Approximate values from a learned model for possibly hypothetical materials (not calculations):

* ZnGeP2(100)/InGaAs2(001) [zincblende (100)]: ML-r2SCAN+rVV10 (remark: this method failed a lab check) ideal work of separation 1.20 J m⁻²
* ScPd3(110)/TbHg(100), lattice match 4: ML-r2SCAN+rVV10 (remark: this method failed a lab check) ideal work of separation 4.03 J m⁻²
* P-3m1 Cs2PtC2(11-20) on F-43m AlP(111)A: ML-r2SCAN+rVV10 (remark: this method failed a lab check) ideal work of separation 0.81 J m⁻²
* Fd-3m YPt2(111) on Pnma SnSe(100): ML-r2SCAN+rVV10 (remark: this method failed a lab check) ideal work of separation 1.89 J m⁻²
* R-3m RbPrSe2(10-14) on Pm-3m LuPd(110): ML-r2SCAN+rVV10 (remark: this method failed a lab check) ideal work of separation 1.07 J m⁻²
* MgS(100)/ScAl3(110): ML-r2SCAN+rVV10 (remark: this method failed a lab check) ideal work of separation 1.02 J m⁻²
* K3OI(100)/CoSi2(110), lattice match 2: ML-r2SCAN+rVV10 (remark: this method failed a lab check) ideal work of separation 1.47 J m⁻²
* rhombohedral Al2O3(01-12)/NiB(010): ML-r2SCAN+rVV10 (remark: this method failed a lab check) ideal work of separation 1.23 J m⁻²
* Cu15Si4(100)/ZnO2H2(010): ML-r2SCAN+rVV10 (remark: this method failed a lab check) ideal work of separation 1.25 J m⁻²
* cubic CdS(110)/Mg3Nb6O11(11-20): ML-r2SCAN+rVV10 (remark: this method failed a lab check) ideal work of separation 1.39 J m⁻²
* NdSb(100)/Co3O4(110): ML-r2SCAN+rVV10 (remark: this method failed a lab check) ideal work of separation 1.74 J m⁻²
* TiW(110) [bcc (110)]/PbSe(110), lattice match 3: ML-r2SCAN+rVV10 (remark: this method failed a lab check) ideal work of separation 2.44 J m⁻²
* CuAl(10-1)/SrSb(10-10) [P-62m]: ML-r2SCAN+rVV10 (remark: this method failed a lab check) ideal work of separation 1.57 J m⁻²
* PbCl2(101)/Li3P(0001): ML-r2SCAN+rVV10 (remark: this method failed a lab check) ideal work of separation 0.72 J m⁻²
* Fm-3m NaCl(100) on I4/mmm Li2HgO2(101): ML-r2SCAN+rVV10 (remark: this method failed a lab check) ideal work of separation 0.36 J m⁻²
* Ir3Si(001)/Po(100): ML-r2SCAN+rVV10 (remark: this method failed a lab check) ideal work of separation 2.65 J m⁻²
* NdPO4(001)/FeAs2(101): ML-r2SCAN+rVV10 (remark: this method failed a lab check) ideal work of separation 0.70 J m⁻²
* Bi2GeTe4(0001)/PbSe(100): ML-r2SCAN+rVV10 (remark: this method failed a lab check) ideal work of separation 0.37 J m⁻²
* I41/amd Sn(110) on P21/m V2O5(001): ML-r2SCAN+rVV10 (remark: this method failed a lab check) ideal work of separation 1.06 J m⁻²
* P21/c Pt5Se4(10-2) on I4/mcm Mo5Ge3(100): ML-r2SCAN+rVV10 (remark: this method failed a lab check) ideal work of separation 2.27 J m⁻²
* SiTe2(0001)/NaLuS2(0001), lattice match 4: ML-r2SCAN+rVV10 (remark: this method failed a lab check) ideal work of separation 0.31 J m⁻²
* Zr(0001)/Sb2S3(101): ML-r2SCAN+rVV10 (remark: this method failed a lab check) ideal work of separation 3.34 J m⁻²
* MnPt(001)/ZnIn2Te4(100): ML-r2SCAN+rVV10 (remark: this method failed a lab check) ideal work of separation 1.63 J m⁻²
* Fm-3m KI(100) on Pn-3m Cu2O(111): ML-r2SCAN+rVV10 (remark: this method failed a lab check) ideal work of separation 0.66 J m⁻²
* InP(100)/PtBr3(11-1) [P21/c]: ML-r2SCAN+rVV10 (remark: this method failed a lab check) ideal work of separation 0.94 J m⁻²
* Tb2O2Te(102)/SnSe(010) [Cmcm]: ML-r2SCAN+rVV10 (remark: this method failed a lab check) ideal work of separation 0.61 J m⁻²
* YNiSb(110)/cubic TaN(100): ML-r2SCAN+rVV10 (remark: this method failed a lab check) ideal work of separation 1.93 J m⁻²
* NdRhO3(001)/NdAlO3(10-14): ML-r2SCAN+rVV10 (remark: this method failed a lab check) ideal work of separation 3.72 J m⁻²
* PrOI(001)/orthorhombic SrZrO3(010): ML-r2SCAN+rVV10 (remark: this method failed a lab check) ideal work of separation 0.37 J m⁻²
* Ta5B6(111)/WC(10-10): ML-r2SCAN+rVV10 (remark: this method failed a lab check) ideal work of separation 4.72 J m⁻²
* InSe(0001) [P-6m2]/SrGeO3(11-1): ML-r2SCAN+rVV10 (remark: this method failed a lab check) ideal work of separation 0.27 J m⁻²
* BaHI(001)/TiO2(101) [P42/mnm]: ML-r2SCAN+rVV10 (remark: this method failed a lab check) ideal work of separation 0.37 J m⁻²